YRh(BO$_3$)$_2$ (No. 13) by ML-r2SCAN => predicted E$_g$ 1.86 eV
Sr$_2$Cu$_2$Ge (No. 71), (001) slab by ML-r2SCAN => electron work function 1.95 eV